Estimates, from a fitted model

For each compound: ML-estimated fundamental gap [eV]; ML-estimated thermal conductivity [W/(m K)]; ML-estimated bulk modulus [GPa]; ML-estimated highest phonon frequency [cm⁻¹]; ML-estimated Debye temperature [K]
BiOBr0.83I0.17 is 2.1, 0.86, 42, 490, 162
RbGaTe2 is 1.7, 1.16, 18, 230, 146
LiSr2Ni2N3 is 0.59, 4.80, 75, 880, 358
Sn0.04Ba0.96Y2S4 is 2.8, 1.62, 65, 330, 297
Cu0.1In1.9Se2.6 is 1.4, 1.32, 32, 240, 181
Dy2As3H3O9 is 4.6, 1.99, 59, 1700, 319
Cl5Li3Mg is 8.2, 1.96, 31, 360, 346
BrLaS3 is 2.5, 1.00, 35, 450, 228
TlLiTe is 1.1, 0.63, 22, 260, 130
Ba5.97Sr0.03Rh5O15 is 0.54, 1.48, 110, 660, 309
BN0.4P0.6 (P6_3/mmc) is 2.4, 63, 79, 1300, 734
MgSc2S3.8Se0.2 is 2.9, 3.99, 79, 370, 366
Li1.96Tl0.04ZnSiSe4 is 2.9, 1.94, 43, 470, 253
Rb3Sb0.72Bi1.28Cl9 is 2.7, 0.357, 16, 310, 160
BaEuPd3S5 is 1.2, 1.10, 64, 350, 242
Sc1.8Y0.2O3 is 6.0, 7.1, 190, 700, 670